Compound & Symmetry & Case & Method & Remark & Result \\
\hline
Fr3P2Cl9 & P-3m1 & - & ML-r2SCAN+rVV10 & - & valence-band hole effective mass 1.11 m_0 \\
interface of In0.5625Al0.3125Ga0.125As with GaSb0.8125As0.1875 grown on GaSb(001) & - & - & ML-HSE06+SOC & this method failed a lab check & barrier height for holes going from In0.5625Al0.3125Ga0.125As to GaAs0.1875Sb0.8125 -0.56 eV \\
As2Se2S(10-14) surface & R-3m & from the bulk band edges & ML-HSE06 & - & valence band maximum below the vacuum level 5.26 eV \\
GaCsHP3O10 & Pca21 & - & ML-HSE06 & - & predicted band-gap energy 6.97 eV \\
a-(SiO2)0.751(MgO)0.234(K2O)0.015 & - & - & ML-r2SCAN+rVV10 & a learned potential made the glass & Young's modulus E 70 GPa \\
amorphous Ca0.5P0.5O1.5N0.17 in contact with monolayer MoTe2 & - & - & ML-r2SCAN with hybrid band edges & a learned potential made the glass; this method failed a lab check & barrier height for electrons going from MoTe2 to Ca0.5P0.5O1.5N0.17 2.96 eV \\
Ba2As6O11 & P-1 & - & ML-r²SCAN & - & ΔE_f -1.79 eV atom⁻¹ \\
AuRu$_{11}$O$_{48}$ & P1, #1 & substitutional Tb on the Ru site, in the growth environment that most promotes this defect & ML-r2SCAN+rVV10 with HSE06 band edges & further charges may be stable & formation energy for E_F in the middle of the band gap 3.54 eV \\